Calculated results with some random noise added

With approximate HSE06, we obtain for a C_O substitution paired with a H atom at an interstitial site in cubic In2O3 (remark: the host may rearrange around C_O–H_i(+5); C_O–H_i(+5) may not be converged; the host may rearrange around C_O–H_i(+3)) a E(+5/+3) − E_VBM of 1.45 eV.

Calculations on substitutional Ge on the Ga sublattice paired with Si replacing a Ga atom in β-Ga2O3 with approximate HSE06 yield a binding energy (positive if they attract) (Fermi level at the conduction band's bottom) of -0.37 eV.